# Predictions of a model fitted to DFT for real and hypothetical materials (not simulated directly)

With ML-DFT (r2SCAN), we obtain for monoclinic CoFe$_{15}$Ge$_{11}$Mg$_2$ [P2/m] a resistivity at 300 K of 83 μΩ cm.
Calculations on the (010) surface of Ir3PtSb8 [Cmmm] with ML-RPBE yield an adsorption energy of H by RPBE of -0.20 eV.
Calculations on F on O's site in C10H18O10Sr [P-1] with ML-r2SCAN with HSE06 band edges (remark: further charges may be stable) yield a transition level above valence band (0/-1) of 4.15 eV.
With ML-r2SCAN+U, we obtain for trigonal Cr$_2$MnO$_8$W [P3m1] a formation energy of -2.14 eV per atom.
Calculations on non-crystalline Fe$_{0.53}$Ba$_{0.24}$B$_{0.19}$Si$_{0.04}$ with ML-DFT (r2SCAN) (remark: a learned potential made the glass) yield a formation energy of 0.03 eV/atom.
Calculations on triclinic F$_2$O$_6$PdSe$_2$ [P1] with ML-hybrid DFT (HSE06) yield an electronic permittivity of 3.15.
Calculations on monoclinic Na$_3$O$_{12}$Si$_3$TaZr(1 0 $\bar{1}$) surface [Cc] with ML-r2SCAN+rVV10 yield a surface energy of 1.35 J/m².
With ML-r2SCAN+rVV10, we obtain for orthorhombic hexachloroethane a mean electron effective mass of 2.8 electron masses.
Calculations on a Si$_{1-x}$Ge$_x$ (x = 0.65625)/Si$_{1-x}$Ge$_x$ (x = 0.75) heterostructure, strained to Si (001) with ML-HSE06 with spin–orbit coupling (remark: this method failed a lab check) yield a hole barrier from the first layer into the second of -0.10 eV.
Calculations on YbTlAuSe4 [P4/mbm] with ML-r2SCAN+rVV10 yield a bulk modulus of 45.9 GPa.
With ML-DFT (r2SCAN), we obtain for monoclinic KO$_6$Rb$_4$Re [C2/m] a hole mass of 9.4 m_e.
With ML-r2SCAN with hybrid band edges, we obtain for amorphous Ho2Ba2O5 on 4H-SiC (remark: a learned potential made the glass; this method failed a lab check; 4f levels left out) an electron barrier of -0.28 eV.
Calculations on the (113) surface of Cr2FeZnN [P4/mmm] with ML-DFT (r2SCAN) yield a work function of 4.23 eV.
With ML-DFT (r2SCAN), we obtain for In3V on amorphous SiO2 (remark: a learned potential made the glass) a unrelaxed work of separation of 0.06 J/m².
With ML-DFT (r2SCAN), we obtain for Ta/Cd site exchange in orthorhombic CdTa$_2$O$_6$ (cadmium metatantalate) [Pbcn] (charge: 0) an energy to exchange two nearby atoms of 1.68 eV.
Calculations on amorphous Co73Si27 oxide with ML-r2SCAN+rVV10 (remark: a learned potential made the glass) yield a formation energy of -2.09 eV/atom.
With ML-r2SCAN+rVV10, we obtain for a Ta(110) coating on Al$_2$SiO$_5$(101) (remark: this method failed a lab check) a work of separation of 1.50 J/m².
With ML-DFT (r2SCAN), we obtain for silicon aluminum yttrium oxynitride glass (Si$_{0.69}$Al$_{0.2}$Y$_{0.11}$O$_{0.942}$N$_{0.602}$) (remark: a learned potential made the glass) a static dielectric constant of 8.2.
Calculations on tetragonal CsIr$_2$Sc$_4$Sn$_2$ [P4/mmm] with ML-DFT (r2SCAN) yield a bulk modulus of 41.2 GPa.
With ML-DFT (LDA), we obtain for the (01-11) surface of Ca2Cu4GeSi [P-3m1] a work function of 3.74 eV.
Calculations on cubic Cr$_2$GeMo [Fd$\bar{3}$m] with ML-DFT (r2SCAN) yield a predicted band gap of 0.00 eV.
With ML-DFT (r2SCAN), we obtain for the neutral v$_\text{N}$ defect in monoclinic AsGaNSr$_2$ [P2$_1$/m] (N-rich chemical potentials) a formation energy of 1.70 eV.
Calculations on monoclinic MgNiPa$_3$Sb$_6$Ti(0 1 0) surface [P2/c] with ML-DFT (PBEsol) yield a surface energy of 0.91 J/m².
Calculations on Eu2Y9Mo6P2Pd5 [P21/m] with ML-DFT (r2SCAN) yield a plasma frequency of 1.76 eV.